Estimates from a network trained on simulations for possibly hypothetical materials (not first-principles results):

Q: What does ML-r2SCAN+rVV10 give for La4N3 (lanthanum nitride) [No. 12]?
A: The formation energy is -1.36 eV per atom.

Q: What does ML-r2SCAN give for UCr14Ba8Be8O40 [No. 10]?
A: The formation energy is -2.79 eV per atom.

Task: estimate the ML-r2SCAN+rVV10 result for V2CAs2 [P-3m1].
Answer: formation energy -0.38 eV per atom

Q: What does ML-r2SCAN give for CuSc3O6 (copper scandium oxide) [No. 148]?
A: The formation energy is -3.02 eV per atom.

Task: estimate the ML-r2SCAN result for ZrHf2Ge2C2 [No. 164].
Answer: formation energy -0.76 eV per atom

Q: What does ML-r2SCAN+rVV10 give for MoGdTe2 (molybdenum gadolinium telluride) [No. 166]?
A: The formation energy is -0.72 eV per atom.

Task: estimate the ML-r2SCAN+rVV10 result for K2Na2UTe4 [C2/m].
Answer: formation energy -1.19 eV per atom

Q: What does ML-r2SCAN give for intermetallic Sc5Co6NiAu2 [No. 35]?
A: The formation energy is -0.38 eV per atom.

Q: What does ML-r2SCAN+U give for CoU4Pu2Se2O9 [No. 123]?
A: The formation energy is -3.09 eV per atom.

Task: estimate the ML-r2SCAN result for Cd6Al6Mg5Si3O26 [No. 10].
Answer: formation energy -2.66 eV per atom

Q: What does ML-r2SCAN give for intermetallic La2IrPt [No. 164]?
A: The formation energy is -1.04 eV per atom.

Q: What does ML-HSEsol give for SiMo2O8 [No. 58]?
A: The formation energy is -2.08 eV per atom.

Task: estimate the ML-r2SCAN+rVV10 result for AgMgCl3 (silver magnesium chloride) [No. 148].
Answer: formation energy -1.59 eV per atom

Q: What does ML-r2SCAN give for Cd2OSe [No. 122]?
A: The formation energy is -0.91 eV per atom.

Q: What does ML-r2SCAN give for intermetallic Mg12Zn2In7Ga7 [No. 38]?
A: The formation energy is -0.08 eV per atom.

Task: estimate the ML-r2SCAN result for Hf2ZrC3 [Immm].
Answer: formation energy -1.07 eV per atom